ML-r²SCAN+rVV10 gives a two-layer Bi2Te2S slab (remark: this method failed a lab check) an interfacial work of separation of 0.289 J/m².
ML-r²SCAN+rVV10 predicts that a two-layer TiGeTe slab (remark: this method failed a lab check) has an interfacial work of separation of 0.462 J/m².
ML-r²SCAN+rVV10 gives a two-layer Mn3Te4 slab (remark: this method failed a lab check) an interfacial work of separation of 0.505 J/m².
ML-r²SCAN+rVV10 gives bilayer CoNiS4 (remark: this method failed a lab check) an interfacial work of separation of 0.791 J/m².
ML-r²SCAN+rVV10 gives a two-layer TaFe2Te3 slab (remark: this method failed a lab check) an interfacial work of separation of 0.340 J/m².
ML-r²SCAN+rVV10 gives a two-layer TlSnTe3 slab (remark: this method failed a lab check) an interfacial work of separation of 0.347 J/m².
ML-r²SCAN+rVV10 predicts that bilayer VS4Cl (remark: this method failed a lab check) has an interfacial work of separation of 0.260 J/m².
ML-r²SCAN+rVV10 predicts that a two-layer ZrSiTe4 slab (remark: this method failed a lab check) has an interfacial work of separation of 0.338 J/m².